Estimates for ideal, clean interfaces

## P63/mmc CrSb(10-10) on P63/mmc Ho(10-10)
estimated r²SCAN+rVV10 results
work of separation: 2.5 J/m²

## V$_3$Ge(110)/PtSn$_2$(110)
estimated r²SCAN+rVV10 results
work of separation: 3.2 J/m²

## Pm-3m YB6(111) on P42/mnm TaO2(100)
estimated r²SCAN+rVV10 results
work of separation: 1.9 J/m²

## P63/mcm Y5Si3(0001) on F-43m InAs(111)A
estimated r²SCAN+rVV10 results
remark: this method failed a lab check: work of separation
work of separation: 2.2 J/m²

## R3m NiS(10-11) on P2/c GdTaO4(010)
estimated r²SCAN+rVV10 results
remark: this method failed a lab check: work of separation
work of separation: 0.5 J/m²

## IrF$_3$(10$\bar{1}$1)/PtS(110)
estimated r²SCAN+rVV10 results
work of separation: 1.5 J/m²

## Hf$_5$Ge$_3$(10$\bar{1}$0)/LaPt$_2$(110)
estimated r²SCAN+rVV10 results
work of separation: 3.5 J/m²

## Mo(110) deposited on andalusite-structured Al$_2$SiO$_5$(001)
estimated r²SCAN+rVV10 results
remark: this method failed a lab check: a work of adhesion's change between two substrates
work of separation: 1.5 J/m²